## Mg₄ZnCdCl₁₂ in P-31m, #162
ML-r2SCAN+rVV10 results
mean electron mass: 0.56 electron masses

## Cs₂SrZnSb₂ in P-4m2, #115
ML-r2SCAN+rVV10 results
mean electron mass: 0.224 electron masses

## C₂₀H₂₆MnCl₄O₁₂Se₂ in P-1, #2
ML-r2SCAN+rVV10 results
mean electron mass: 6.1 electron masses

## Bi₂ScGaO₆ in P2₁/c, #14
ML-r²SCAN results
mean electron mass: 0.72 electron masses

## KPb2IO6 in P21/c
ML-r²SCAN results
mean electron mass: 1.27 electron masses

## KPuInAgF₉ in C2/c, #15
ML-r²SCAN results
mean electron mass: 28 electron masses

## Mn7SiO12 in I41/acd
ML-r2SCAN+U results
mean electron mass: 2.48 electron masses

## KNaZnS₂ in I-4m2, #119
ML-r²SCAN results
mean electron mass: 0.28 electron masses

## K2Ag2CaCl6 in C2/m
ML-r2SCAN+rVV10 results
mean electron mass: 0.50 electron masses

## CsGdCdS3 in Cmcm
ML-r2SCAN+rVV10 results
mean electron mass: 2.02 electron masses

## ordered Cs₀.₆Rb₀.₄Mg₀.₄Hg₀.₆Bi in C2/c, #15
ML-r2SCAN, without spin-orbit coupling, over all directions results
mean electron mass: 0.42 electron masses

## KNpH2Cl8 in P-1
ML-r2SCAN+rVV10 results
mean electron mass: 19.2 electron masses

## Ra3Al2(HPO3)6 in R-3
ML-r²SCAN results
mean electron mass: 0.97 electron masses

## Cd₂GaCoGe₁₀O₂₆ in P2₁, #4, carriers: electrons
ML-HSE06 with spin-orbit coupling where it matters results
mean electron mass: 10.5 electron masses

## K₂TlUF₆ in C2/m, #12
ML-r2SCAN+U results
mean electron mass: 0.72 electron masses

## Hg₂CoI₆ in P-31m, #162
ML-r2SCAN+U+rVV10 results
mean electron mass: 1.70 electron masses